| formula | method | remark | work of separation W_sep [J m⁻²] |
|---|---|---|---|
| film of Bi(0001) on β-silicon nitride-structured Si3N4(10−10) | ML-r2SCAN+rVV10 | this method failed a lab check | 0.61 |